Surrogate-model predictions

Crystal, Method, Remark, Work of separation [J/m²]
Fm-3m YH2(111) on P21/m In6S7(001), surrogate r2SCAN+rVV10, this method failed a lab check: work of separation, 1.51
P4/mmm SrNb4O6(001) on I4/mcm W2B(211), surrogate r2SCAN+rVV10, -, 1.84